Surrogate-model predictions

1. YAg(111) [Pm-3m] with a Pd(100) [Fm-3m] overlayer: estimated r2SCAN+rVV10 separation work 3.9 J/m^2
2. InF₃(10-14) [R-3c] with a ZrO₂(110) [Pca2₁] overlayer: estimated r2SCAN+rVV10 separation work 2.9 J/m^2
3. R-3m B6As(0001) on P63/mmc K3Bi(0001): estimated r2SCAN+rVV10 separation work 1.1 J/m^2
4. Sr₄As₂O(001) [I4/mmm] with a TiAl(001) [P4/mmm] overlayer: estimated r2SCAN+rVV10 (remark: this method failed a lab check: work of separation) separation work 1.2 J/m^2
5. Mg₂SiO₄(100) [Pnma] with an YPO₄(110) [I4₁/amd] overlayer: estimated r2SCAN+rVV10 separation work 0.9 J/m^2
6. Al(110) [Fm-3m] with a Lu(10-11) [P6₃/mmc] overlayer: estimated r2SCAN+rVV10 separation work 2.6 J/m^2
7. KNdS₂(10-14) [R-3m] with a Ru(0001) [P6₃/mmc] overlayer: estimated r2SCAN+rVV10 (remark: this method failed a lab check: work of separation) separation work 1.5 J/m^2
8. Zr₃AlN(001) [Cmcm] with a Ti₃Ge(101) [I-4] overlayer: estimated r2SCAN+rVV10 separation work 3.6 J/m^2
9. interface between Mo(110) and thortveitite-type Y₂Si₂O₇(111): estimated r2SCAN+rVV10 (remark: this method failed a lab check: a work of adhesion's change between two substrates) ideal work of separation (W_sep) 1.2 J/m^2
10. HfW₂(110) [Fd-3m] with a HfB₂(10-11) [P6/mmm] overlayer: estimated r2SCAN+rVV10 separation work 5 J/m^2
11. TaON(100) [P2₁/c] with an InNbO₄(010) [P2/c] overlayer: estimated r2SCAN+rVV10 separation work 2 J/m^2
12. Fe₄N(100) [Pm-3m] with a PdCoO₂(01-15) [R-3m] overlayer: estimated r2SCAN+rVV10 separation work 4.3 J/m^2